* B0.6Y0.21Bi0.19O0.7N0.53 glass: ML-r2SCAN+rVV10 (remark: a learned potential made the glass) Young's modulus 71 GPa
* P32Te30Se21O17 glass (at.%): ML-r2SCAN+rVV10 (remark: a learned potential made the glass) Young's modulus 21 GPa
* Al55W20Sc3B22 glass (at.%): ML-r2SCAN meta-GGA (remark: a learned potential made the glass; the modulus is about 15% above a fully relaxed glass's) Young's modulus 155 GPa
* (Ta2O5)0.6(HfO2)0.4 glass: ML-r2SCAN+rVV10 (remark: a learned potential made the glass) Young's modulus 102 GPa
* amorphous Si48Hf38Al14 oxide: ML-r2SCAN+rVV10 (remark: a learned potential made the glass) Young's modulus 92 GPa
* H38Si31N31 glass (mass density 2.262 g cm⁻³): ML-r2SCAN+rVV10 (remark: a learned potential made the glass) Young's modulus 103 GPa
* (ZrO2)0.5(Ta2O5)0.19(ZnO)0.31 glass: ML-r2SCAN+rVV10 (remark: a learned potential made the glass) Young's modulus 113 GPa
* amorphous Ge46In13Se28Te13: ML-r2SCAN+rVV10 (remark: a learned potential made the glass) Young's modulus 39 GPa
* amorphous B40C36N24 at 3.014 g/cm³: ML-r2SCAN+rVV10 (remark: a learned potential made the glass) Young's modulus 541 GPa
* (SiO2)0.49(SrO)0.255(ZrO2)0.235(Al2O3)0.02 glass: ML-r2SCAN+rVV10 (remark: a learned potential made the glass) Young's modulus 75 GPa
* (Ta2O5)0.724(TiO2)0.276 glass: ML-r2SCAN+rVV10 (remark: a learned potential made the glass) Young's modulus 95 GPa
* amorphous Al65Ta19Bi16 oxide: ML-r2SCAN+rVV10 (remark: a learned potential made the glass) Young's modulus 115 GPa
* amorphous Co77Ge15Sc8: ML-r2SCAN meta-GGA (remark: a learned potential made the glass; the modulus is about 15% above a fully relaxed glass's) Young's modulus 133 GPa
* amorphous Hf71Al25Nb4 oxide: ML-r2SCAN+rVV10 (remark: a learned potential made the glass) Young's modulus 151 GPa
* amorphous Ge44As13Te36Se7: ML-r2SCAN+rVV10 (remark: a learned potential made the glass) Young's modulus 30 GPa
* (Al2O3)0.63(Ga2O3)0.37 glass: ML-r2SCAN+rVV10 (remark: a learned potential made the glass) Young's modulus 143 GPa